{"formula": "ReBr4O12 homobilayer", "xc": "ML-r2SCAN+rVV10", "remark": "this method failed a lab check", "work of separation [J/m²]": 0.414}
{"formula": "Sc8Al10Pd4Rh5", "sg": "Immm", "case": "(112) surface", "xc": "ML-DFT (r2SCAN)", "electron work function [eV]": 3.93}